Estimates for ideal, clean interfaces

When the cubic LaPd3(100)/hexagonal CaAgAs(10-10) interface is calculated with ML-r²SCAN+rVV10 (remark: this method failed a lab check: work of separation), the work of separation is 2.56 J/m2. When the tetragonal Ta2Si(101)/hexagonal Cd(10-10) interface is calculated with ML-r²SCAN+rVV10, the work of separation is 2.3 J/m2. We ran ML-r²SCAN+rVV10 on P42/mnm TaO2(100) on Immm Li2PdO2(001) (remark: this method failed a lab check: work of separation) and found that its work of separation is 1.56 J/m2. When the orthorhombic CuSe2(010)/hexagonal GaN(10-10) interface is calculated with ML-r²SCAN+rVV10 (remark: this method failed a lab check: work of separation), the work of separation is 1.14 J/m2. When Pt(111) on LaOBr(001) (matlockite structure) is calculated with ML-r²SCAN+rVV10 (remark: this method failed a lab check: a work of adhesion's change between two substrates), the work of separation is 0.55 J/m2. When the hexagonal TaSi2(0001)/hcp Er(10-11) interface is calculated with ML-r²SCAN+rVV10, the work of separation is 3.35 J/m2. We ran ML-r²SCAN+rVV10 on the face-centered cubic Pd(111)/orthorhombic Ag2GeO3(001) interface (remark: this method failed a lab check: work of separation) and found that its work of separation is 2.02 J/m2. When P4/mmm Sr2Nb5O9(001) on Ima2 Ba2In2O5(100) is calculated with ML-r²SCAN+rVV10 (remark: this method failed a lab check: work of separation), the work of separation is 2.04 J/m2. We ran ML-r²SCAN+rVV10 on the hexagonal close-packed Os(10-10)/orthorhombic SnWO4(010) interface (remark: this method failed a lab check: work of separation) and found that its work of separation is 1.38 J/m2. When the α-CaF2(111)/hexagonal perovskite Ba5Ta4O15(0001) interface is calculated with ML-r²SCAN+rVV10, the work of separation is 0.38 J/m2. We ran ML-r²SCAN+rVV10 on the tetragonal Cu2WS4(001)/rhombohedral InF3(10-14) interface and found that its work of separation is 0.37 J/m2. We ran ML-r²SCAN+rVV10 on the trigonal CaMg2N2(0001)/orthorhombic OsAs2(010) interface and found that its work of separation is 0.85 J/m2. We ran ML-r²SCAN+rVV10 on the Ce(111)/Nb2C(01−12) interface (remark: this method has passed no lab check, and failed one on pairs that react) and found that its work of separation is 2.92 J/m2. We ran ML-r²SCAN+rVV10 on I41/amd WB(112) on Im-3m V(100) and found that its work of separation is 5.32 J/m2. When the CsCl-type ErMg(110)/orthorhombic Rh2O3(001) interface is calculated with ML-r²SCAN+rVV10 (remark: this method failed a lab check: work of separation), the work of separation is 5.31 J/m2. We ran ML-r²SCAN+rVV10 on the TaN(10-11) (P-6m2)/hexagonal Ti2GaC(0001) interface and found that its work of separation is 4.37 J/m2.